Output of a DFT surrogate for possibly hypothetical materials.

PbSn2PoTe2 in I4/mmm / ML-HSE06 with spin-orbit coupling where it matters, over all directions / effective mass of electrons: 0.14 m_e
GaAsSb (Sb content 18.75%)/GaSb heterostructure (substrate: InAs(001)) / ML-HSE06 + SOC (remark: this method failed a lab check) / barrier height for electrons going from GaAs0.8125Sb0.1875 to GaSb: 0.7 eV
Tl(0001)/monolayer ZrSe2 contact / ML-r2SCAN+rVV10 with HSE06 band edges (remark: this method failed a lab check) / Schottky barrier height for electrons: 0.2 eV
RbHf6N8 in P2/m / ML-HSE06 / predicted bandgap energy: 0.0 eV